Approximate values: calculated results with some random noise added.

For the C–O complex (C_Al–O_i) in corundum (aluminum(III) oxide) (remark: C_Al–O_i(-7) is lower with its parts further apart; the host may rearrange around C_Al–O_i(-7); some electrons of C_Al–O_i(-7) may be the host's own; C_Al–O_i(-7) may not be converged), the metastable transition level below conduction band (-6/-7) at the approximate HSE level of theory is 0.80 eV.
The table lists the approximate HSE metastable transition level below conduction band (-1/-2) for the P–vacancy complex (P_Ge–V_Ge) in alpha-quartz germanium(IV) oxide (P3121) (remark: P_Ge–v_Ge can rearrange into a lower defect) as about 1.20 eV.
The metastable transition level below conduction band (0/-1) obtained with approximate HSE for Cl on Se's site next to a vacancy of Se in zinc-blende ZnSe (F-43m) (remark: the host may rearrange around Cl_Se–v_Se(0); the host may rearrange around Cl_Se–v_Se(-1)) is about 0.66 eV.
The approximate HSE result for the metastable transition level below conduction band (+7/+6) of the C–F complex (C_O–F_O) in α-aluminum(III) oxide (R-3c) (remark: C_O–F_O(+7) has rearranged away from the named sites; C_O–F_O(+7) may not be converged) is about 6.68 eV.
Checked the approximate HSE metastable transition level below conduction band (+2/+1) for the H–H complex (H_i–H_i) in monoclinic hafnium(IV) oxide and got 1.08 eV.
For Sn on Ge's site next to interstitial H in zinc-blende SiGe (F-43m, an ordered alloy), we find the approximate HSE metastable transition level below conduction band (0/-1) to be about 0.88 eV.
Evaluating the metastable transition level below conduction band (0/-1) for the Li–N complex (Li_Zn–N_O) in indium gallium zinc oxide (InGaZnO4) (P2/m, an ordered alloy) with approximate HSE gives 1.89 eV.
The metastable transition level below conduction band (+1/0) for the Al–Cl complex (Al_Zr–Cl_O) in monoclinic zirconium(IV) oxide, according to approximate HSE, is 4.55 eV.
The approximate HSE prediction for the metastable transition level below conduction band (+2/+1) of F on O's site next to Hf on Y's site in cubic Y2O3 (Ia-3) is 0.64 eV.
